Estimated by a model fitted to DFT

When Hf_i migration in cuprite dicopper oxide (+3 charge state) is calculated with ML-HSE06, the migration barrier is 0.9 eV.

We ran estimated r²SCAN on silicon-vacancy-assisted migration of silicon-site scandium in Si (elemental silicon) (-2 charge state) and found that its migration barrier is 2.09 eV.

When Te_i migration in MgO (magnesia) (+2 charge state) is calculated with surrogate HSE06, the migration barrier is 1.54 eV.

We ran surrogate r²SCAN on gallium-vacancy-assisted migration of gallium-site strontium in β-gallia (-4 charge state) and found that its migration barrier is 2.36 eV.

We ran estimated r²SCAN on Sb migration by the interstitial mechanism in ZrSiO4 (I41/amd) (zircon-type, charge +3) and found that its migration barrier is 1.47 eV.

When Fe_i migration in rhombohedral lanthanum aluminum oxide (+3 charge state) is calculated with ML-predicted HSE06, the migration barrier is 2 eV.

When Zn_i migration in diamond-cubic carbon (neutral) is calculated with ML-estimated r²SCAN, the migration barrier is 2.17 eV.

We ran ML-estimated HSE06 on germanium-vacancy-assisted migration of germanium-site palladium in Ge (germanium) (-1 charge state) and found that its migration barrier is 0.85 eV.

We ran ML-predicted r²SCAN on Si migration by the interstitial mechanism in BAs (F-43m) (zinc-blende, charge +2) and found that its migration barrier is 1.43 eV.

We ran ML-r²SCAN on H_i migration in GaN (gallium(III) nitride) (-1 charge state) and found that its migration barrier is 1.68 eV.

When hafnium-vacancy-assisted migration of hafnium-site boron in polar orthorhombic hafnium dioxide (-5 charge state) is calculated with ML-HSE06, the migration barrier is 1.89 eV.

We ran surrogate HSE06 on Nb migration by the interstitial mechanism in AlAs (F-43m) (zinc-blende, charge 0) and found that its migration barrier is 1.81 eV.

When Ta_i migration in rutile titania (+5 charge state) is calculated with ML-r²SCAN, the migration barrier is 1.36 eV.

When Mn_i migration in bixbyite scandium(III) oxide (+3 charge state) is calculated with estimated HSE06, the migration barrier is 1.34 eV.

When Ti_i migration in ZnSe (zinc(II) selenide) (+1 charge state) is calculated with surrogate r²SCAN, the migration barrier is 1.31 eV.

When phosphorus-vacancy-assisted migration of phosphorus-site carbon in InP (indium(III) phosphide) (-2 charge state) is calculated with surrogate r²SCAN, the migration barrier is 2.08 eV.

We ran ML-r²SCAN on S_i migration in GaAs (gallium(III) arsenide) (-2 charge state) and found that its migration barrier is 1.08 eV.

We ran estimated HSE06 on oxygen-vacancy-assisted migration of oxygen-site silicon in bixbyite indium sesquioxide (neutral) and found that its migration barrier is 2.55 eV.

When Zr migration by the vacancy mechanism in SiC (P63mc) (4H, on Si's site, paired with a vacancy of Si, charge -2) is calculated with surrogate r²SCAN, the migration barrier is 3.58 eV.

When W migration by the interstitial mechanism in SnO (P4/nmm) (tetragonal, charge 0) is calculated with ML-r²SCAN, the migration barrier is 1.15 eV.